Rough figures, taken from calculations and perturbed at random.

Checked the approximate r²SCAN+rVV10 work of separation for hexagonal copper aluminum oxide (10-10) with a Ba2ZnO3(001) overlayer and got about 0.48 J/m².
If approximate r²SCAN+rVV10 is used for lithium(110)/N-terminated ditantalum nitride (11−21), the resulting work of separation is about 1.63 J/m².
For bismuth(0001)/Sr-terminated strontium molybdate(IV) (001), the work of separation at the approximate r²SCAN+rVV10 level of theory is about 0.9 J/m².
What does approximate r²SCAN+rVV10 give for the work of separation of KAs(001) with a rubidium hydride (100) overlayer? about 0.55 J/m².
For the work of separation of ruthenium(0001)/lanthanum phosphate (001) (remark: this method failed a lab check: a work of adhesion's change between two substrates), approximate r²SCAN+rVV10 yields 1.18 J/m².
Approximate r²SCAN+rVV10 predicts the work of separation for tetraindium triselenide (010) with a lanthanum copper oxyselenide (102) overlayer to be about 0.61 J/m².
Approximate r²SCAN+rVV10 work of separation for dicalcium silicide (001) with a lanthanum oxyorthosilicate (10-1) overlayer: about 0.90 J/m².
For Ba3As2O8(01-12) with a cobalt digermanide (201) overlayer (remark: this method failed a lab check: work of separation), we find the approximate r²SCAN+rVV10 work of separation to be about 0.44 J/m².
